ML estimates (not calculations):

ML-r²SCAN with HSE06 band edges gives the $\mathrm{Cu_{Zn}}$ defect in Zn$_3$SeS$_2$ [Cc] (at the chemical potential limit most favorable to the defect) (remark: further charges may be stable) an energy of defect formation with the Fermi level at the gap centre of 0.15 eV.

ML-r²SCAN with HSE06 band edges predicts that the $\mathrm{N_{S}}$ defect in ZnCu$_2$GeSe$_2$S$_2$ [Pmn2$_1$] (at the chemical potential limit most favorable to the defect) (remark: further charges may be stable) has an energy of defect formation with the Fermi level at the gap centre of 2.32 eV.

ML-r²SCAN+rVV10 with HSE06 band edges gives Hf vacancy in Ho2HfS5 [Pnma] (in the growth that favours it most) (remark: further charges may be stable) an energy of defect formation with the Fermi level at the gap centre of 2.60 eV.

ML-r²SCAN with HSE06 band edges gives the $\mathrm{Li_{Mg}}$ defect in lanthanum magnesium titanate (La$_2$MgTiO$_6$) [Pnnm] (at the chemical potential limit most favorable to the defect) (remark: further charges may be stable) an energy of defect formation with the Fermi level at the gap centre of -0.27 eV.

ML-r²SCAN with HSE06 band edges gives the $\mathrm{Ga_{Al}}$ defect in ordered Ga$_{0.25}$Al$_{0.75}$As [P$\bar{4}$3m] (at the chemical potential limit most favorable to the defect) (remark: further charges may be stable) an energy of defect formation with the Fermi level at the gap centre of -0.04 eV.

ML-r²SCAN+rVV10 with HSE06 band edges predicts that the $\mathrm{Cu_{Cd}}$ defect in ordered Hg$_{0.5}$Cd$_{0.5}$BeTe$_2$ [I$\bar{4}$] (at the chemical potential limit most favorable to the defect) (remark: further charges may be stable) has an energy of defect formation with the Fermi level at the gap centre of -0.21 eV.

an ML model of the study of a defect (r²SCAN, against HSE06's band edges) gives the $\mathrm{N_{Se}}$ defect in Al$_2$Zn$_2$Se$_5$ [P2$_1$] (remark: further charges may be stable) a defect formation energy E$_f$ (E$_F$ at midgap, most favorable chemical potentials) of 1.60 eV.

an ML model of the study of a defect (r²SCAN+rVV10, against HSE06's band edges) gives the $\mathrm{Au_{i}}$ defect in In$_3$CuS$_4$ [Cc] (remark: further charges may be stable) a defect formation energy E$_f$ (E$_F$ at midgap, most favorable chemical potentials) of 1.22 eV.

ML-r²SCAN with HSE06 band edges gives Sm on Lu's site in Lu2WO6 [P212121] (in the growth that favours it most) (remark: further charges may be stable) an energy of defect formation with the Fermi level at the gap centre of 0.24 eV.

ML-r²SCAN+rVV10 with HSE06 band edges predicts that the $\mathrm{Sn_{Al}}$ defect in ordered AlSb$_{0.5}$As$_{0.5}$ [I$\bar{4}$2d] (at the chemical potential limit most favorable to the defect) (remark: further charges may be stable) has an energy of defect formation with the Fermi level at the gap centre of 0.61 eV.

ML-r²SCAN+rVV10 with HSE06 band edges predicts that In vacancy in AgBe2InSe4 [I-42m] (in the growth that favours it most) (remark: further charges may be stable) has an energy of defect formation with the Fermi level at the gap centre of 1.57 eV.

an ML model of the study of a defect (r²SCAN+rVV10, against HSE06's band edges) predicts that the $\mathrm{Mg_{In}}$ defect in InMg$_2$CsS$_4$ [Cmmm] (remark: further charges may be stable) has a defect formation energy E$_f$ (E$_F$ at midgap, most favorable chemical potentials) of 0.04 eV.

ML-r²SCAN with HSE06 band edges predicts that the $\mathrm{N_{O}}$ defect in Zr$_6$Bi$_2$O$_{15}$ [P2$_1$] (at the chemical potential limit most favorable to the defect) (remark: further charges may be stable) has an energy of defect formation with the Fermi level at the gap centre of 2.65 eV.

ML-r²SCAN+rVV10 with HSE06 band edges gives the $\mathrm{O_{P}}$ defect in SnNa$_8$P$_4$ [Fd$\bar{3}$m] (at the chemical potential limit most favorable to the defect) (remark: further charges may be stable) an energy of defect formation with the Fermi level at the gap centre of 1.32 eV.

ML-r²SCAN with HSE06 band edges predicts that the $\mathrm{Pb_{Bi}}$ defect in BiScB$_2$O$_6$ [R$\bar{3}$] (at the chemical potential limit most favorable to the defect) (remark: further charges may be stable) has an energy of defect formation with the Fermi level at the gap centre of -0.26 eV.

an ML model of the study of a defect (r²SCAN, against HSE06's band edges, with one trapped carrier's self-interaction removed) predicts that interstitial H in Sc3RhO6 [R-3] (remark: further charges may be stable) has a defect formation energy E$_f$ (E$_F$ at midgap, most favorable chemical potentials) of 1.65 eV.